Machine-learning estimates, not calculations

| crystal | method | remark | result |
|---|---|---|---|
| Pa-3 PdSb2(110) on Fm-3m NaI(100) | estimated r²SCAN+rVV10 | this method failed a lab check: work of separation | separation work 0.37 J m-2 |
| Rh(001) on Hf-ended SrHfO3(010) (orthorhombic perovskite structure) | estimated r²SCAN+rVV10 | this method failed a lab check: a work of adhesion's change between two substrates | ideal work of separation (W_sep) 1.73 J m-2 |
| film of I4/mcm V₅Si₃(110) on Fm-3m YSb(100) | estimated r²SCAN+rVV10 | - | separation work 2.28 J m-2 |
| film of Fm-3m ThO₂(110) on I4/mmm La₂O₂Te(101) | estimated r²SCAN+rVV10 | - | separation work 1.23 J m-2 |
| film of Fm-3m Au(110) on Fm-3m Rb₂O(111) | estimated r²SCAN+rVV10 | this method failed a lab check: work of separation | separation work 0.75 J m-2 |
| film of Fm-3m Pt(100) on Pm-3m TbMg(111) | estimated r²SCAN+rVV10 | - | separation work 4.7 J m-2 |
| film of P6/mmm HfB₂(10-11) on P6₃/m AcCl₃(10-10) | estimated r²SCAN+rVV10 | this method failed a lab check: work of separation | separation work 0.53 J m-2 |
| film of Cmcm NiB(110) on Fm-3m Al(100) | estimated r²SCAN+rVV10 | - | separation work 3.22 J m-2 |
| film of P6₃/mmc Ti(10-10) on Cmcm YSi(010) | estimated r²SCAN+rVV10 | - | separation work 2.47 J m-2 |
| R-3m PtCoO2(01-12) on P21/c HfO2(11-1) | estimated r²SCAN+rVV10 | this method failed a lab check: work of separation | separation work 1.37 J m-2 |
| film of Fd-3m SrPd₂(111) on P6₃/mmc AlTi₄N₃(0001) | estimated r²SCAN+rVV10 | - | separation work 2.62 J m-2 |
| film of Pm-3m ScRh₃(110) on P4/mmm NbIr(100) | estimated r²SCAN+rVV10 | - | separation work 6.4 J m-2 |
| film of Pnnm FeP₂(001) on P6₃/mmc MoS₂(0001) | estimated r²SCAN+rVV10 | - | separation work 0.94 J m-2 |
| film of Cmcm ScGe(001) on I4/mcm Ir₃Si(110) | estimated r²SCAN+rVV10 | - | separation work 4.5 J m-2 |
| film of P4/mbm V₃B₂(100) on Pm-3m SrHg(110) | estimated r²SCAN+rVV10 | - | separation work 2.51 J m-2 |
| P63/mmc MoS2(0001) on Fm-3m RbH(100) | estimated r²SCAN+rVV10 | - | separation work 0.31 J m-2 |
| film of P6₃/mmc Pt₂Si₃(10-10) on Fd-3m ZrW₂(100) | estimated r²SCAN+rVV10 | - | separation work 4.79 J m-2 |
| film of Fddd TiSi₂(111) on Fm-3m NaH(100) | estimated r²SCAN+rVV10 | this method failed a lab check: work of separation | separation work 0.51 J m-2 |
| film of I4/mcm TiSb₂(110) on Ibam SiS₂(100) | estimated r²SCAN+rVV10 | this method failed a lab check: work of separation | separation work 0.39 J m-2 |
| Y(0001)/YPO₄(100) stack | estimated r²SCAN+rVV10 | this method failed a lab check: a work of adhesion's change between two substrates | ideal work of separation (W_sep) 1.32 J m-2 |
| Co(0001) on Zr-ended SrZrO3(010) (orthorhombic perovskite structure) | estimated r²SCAN+rVV10 | this method failed a lab check: a work of adhesion's change between two substrates | ideal work of separation (W_sep) 1.55 J m-2 |
| film of Cmcm VB(010) on Fm-3m GeTe(111) | estimated r²SCAN+rVV10 | this method failed a lab check: work of separation | separation work 2.75 J m-2 |
| film of Cmc2₁ Rb₂S₃(010) on Pnma CuSbS₂(100) | estimated r²SCAN+rVV10 | - | separation work 0.42 J m-2 |
| film of C2/c Bi₂Ti₄O₁₁(20-1) on P-3m1 Ho₂O₂Se(0001) | estimated r²SCAN+rVV10 | - | separation work 0.89 J m-2 |
| film of Pnma Ru₂Si(001) on Fm-3m AcH₂(111) | estimated r²SCAN+rVV10 | - | separation work 2.45 J m-2 |
| TiN(001) on Nb-ended NbB2(0001) (aluminium diboride structure) | estimated r²SCAN+rVV10 | this method has passed no lab check, and failed one on pairs that react | ideal work of separation (W_sep) 3 J m-2 |
| film of Pm-3m NdZn(100) on Pnma ZrPtGe(100) | estimated r²SCAN+rVV10 | - | separation work 3.18 J m-2 |
| film of Fm-3m DyH₂(111) on F-43m AgI(110) | estimated r²SCAN+rVV10 | this method failed a lab check: work of separation | separation work 0.81 J m-2 |
| film of P-62m CaAgP(10-10) on I4/mmm Th₂N₂Te(101) | estimated r²SCAN+rVV10 | - | separation work 1.59 J m-2 |
| film of Fm-3m Al(100) on Fm-3m MnS(100) | estimated r²SCAN+rVV10 | this method failed a lab check: work of separation | separation work 0.81 J m-2 |
| film of P4₂/mnm MoO₂(001) on I-4 Zr₃Te(100) | estimated r²SCAN+rVV10 | - | separation work 2.93 J m-2 |
| Sr(001)/Ta₂C(01−12) stack | estimated r²SCAN+rVV10 | this method has passed no lab check, and failed one on pairs that react | ideal work of separation (W_sep) 1.67 J m-2 |